Cr6H26PtC16I2N12 (#2) by ML-r2SCAN with spin–orbit coupling -> CB spin-splitting coefficient α 0.0000 eV Å
Ag2Sb5O3(TeSeN)2F9 (#2) by ML-r2SCAN with spin–orbit coupling -> valence-band spin splitting 0.00 meV
RbTmS2 (#166) by ML-r2SCAN -> position of the strongest infrared absorption band 177 cm-1
dysprosium cobaltate (DyCoO3) (#160) by ML-r2SCAN+U -> polaron-renormalised hole mass 6.3 m_0
CoSi2N3(1 1 0) (#36), from the bulk band edges by ML-HSE06 -> electron affinity (EA) 2.86 eV
YRh3Ni4O12 (Pmmm) by ML-r2SCAN+U -> imaginary dielectric function ε_2 (interband only) at 0.75 eV 15.4
Sc4Ir3Hg2 (#139) by ML-r2SCAN -> maximum ρλ over the transport axes 34.3 ×10⁻¹⁶ Ω m²
CaTm5MgS8 (#36) by ML-r2SCAN -> imaginary dielectric function ε_2 (interband only) at 1.25 eV 5.25
SF4 (P212121) by ML-HSE06 -> estimated E_g^dir 6.72 eV
Fe2Ni25Sb10Ru3 (P4/mmm) by ML-r2SCAN -> ρ_0 × λ 17.2 ×10⁻¹⁶ Ω m²
Fe7Ni3Te13Se (#12) by ML-r2SCAN+rVV10 -> width of the photon-energy range with hyperbolic dispersion 0.000 eV
K2TiTe3O12 (R-3m) by ML-r2SCAN -> electron eff. mass (ab plane) 0.62 m_0
Mg3GaAs3 (#35) by ML-r2SCAN -> vibrational free energy F_vib at T = 298 K -19 meV per atom
TiN(001) on Ti-ended Ti2AlN(0001) (211 MAX structure) by ML-r2SCAN+rVV10 (remark: this method failed a lab check) -> metal–substrate work of adhesion W_a (not exceeding 2σ_metal) 2.99 J/m2
K2BaNi6Te2Pt5 (#14) by ML-r2SCAN -> negative ratio of transverse to axial strain 0.304
Mg3GeV12O32 (#12) by ML-HSE06 -> magnetic moment per atom 0.090 μB per atom